Calculated results with some random noise added

Compound; System; Functional; Remark; Energy of the +6/0 transition above the valence band top [eV]
anatase (TiO2); N on O's site next to interstitial H; approximate HSE06; N_O–H_i(+6) may not be converged; 1.83